Formula & Method & Remark & Work of separation (WoS) [J/m^2] \\
\hline
C2/m AlNbO$_4$(001) grown on I4/mmm Ba$_2$ZrS$_4$(001) & ML-r2SCAN+rVV10 & this method failed a lab check & 0.64 \\